Calculated results with some random noise added

When a complex of a vacancy on the O sublattice and a single O vacancy at nearest-neighbour separation in ferroelectric orthorhombic HfO2 is calculated with approximate HSE06, the binding energy (positive if they attract) (v_O(+2) + v_O(+2) → v_O–v_O(+4)) is -0.18 eV.

We ran approximate HSE06 on the nearest-neighbour pair of one N atom in place of a host C atom and a single H interstitial in 3C-SiC and found that its E_B (neutral) is 1.26 eV.

We ran approximate HSE06 on a complex of Si at an Al site and a Zr atom occupying an Al site in sapphire (Al2O3) and found that its E(0/-2) − E_VBM is 7.23 eV.